Approximate values: calculated results with some random noise added.

The short answer is that the approximate r²SCAN+rVV10 with HSE06 band edges VBM of the bottom layer relative to the top layer for GeBi₂Te₄/PtSe₂ bilayer (remark: this method failed a lab check: barrier for holes) is -0.63 eV.
If approximate r²SCAN+rVV10 with HSE06 band edges is used for MoₓW₁₋ₓTe₂ (x = 0.75)/MgAl₂Se₄ bilayer (remark: this method failed a lab check: barrier for holes), the resulting VBM of the bottom layer relative to the top layer is -0.52 eV.
Turning to MoO₃/WSi₂N₄ bilayer (remark: unreliable, as it has next to no gap; this method failed a lab check: barrier for holes), the approximate r²SCAN+rVV10 with HSE06 band edges VBM of the bottom layer relative to the top layer amounts to 2.24 eV.
[approximate r²SCAN+rVV10 with HSE06 band edges] The VBM of the bottom layer relative to the top layer for MoₓW₁₋ₓTe₂ (x = 0.5)/MoTeS bilayer (remark: this method failed a lab check: barrier for holes) is about -1.7 eV.
The approximate r²SCAN+rVV10 with HSE06 band edges number for the VBM of the bottom layer relative to the top layer of BN/TiNBr bilayer (remark: this method failed a lab check: barrier for holes) is -0.40 eV.
Approximate r²SCAN+rVV10 with HSE06 band edges puts the VBM of the bottom layer relative to the top layer for CaFI/CdCl₂ bilayer (remark: this method failed a lab check: barrier for holes) at -1.79 eV.
For Mo0.25W0.75S2 on PtTeS (remark: this method failed a lab check: barrier for holes), we find the approximate r²SCAN+rVV10 with HSE06 band edges VBM of the bottom layer relative to the top layer to be -0.4 eV.
We report the approximate r²SCAN+rVV10 with HSE06 band edges VBM of the bottom layer relative to the top layer for AlOCl/MoSi₂N₄ bilayer (remark: this method failed a lab check: barrier for holes) as about 2.76 eV.
In approximate r²SCAN+rVV10 with HSE06 band edges, the VBM of the bottom layer relative to the top layer associated with LaOBr on GeBi2Te4 (remark: this method failed a lab check: barrier for holes) is 3.1 eV.
Checked the approximate r²SCAN+rVV10 with HSE06 band edges VBM of the bottom layer relative to the top layer for BN/Bi₂Te₂S bilayer (remark: this method failed a lab check: barrier for holes) and got about 0.87 eV.
The approximate r²SCAN+rVV10 with HSE06 band edges VBM of the bottom layer relative to the top layer for In2Se3-oct/GeS bilayer (remark: unreliable, as it has next to no gap; this method failed a lab check: barrier for holes) is 1.32 eV.
We consider WTe2 on WSeS (remark: this method failed a lab check: barrier for holes), for which the approximate r²SCAN+rVV10 with HSE06 band edges VBM of the bottom layer relative to the top layer is -1.2 eV.
If you need the VBM of the bottom layer relative to the top layer for In2Se3-oct/GeH bilayer (remark: unreliable, as it has next to no gap; this method failed a lab check: barrier for holes), approximate r²SCAN+rVV10 with HSE06 band edges gives 1.42 eV.
In the case of SnSb2Te4 on PtSTe (remark: this method failed a lab check: barrier for holes), the VBM of the bottom layer relative to the top layer from approximate r²SCAN+rVV10 with HSE06 band edges is -0.14 eV.
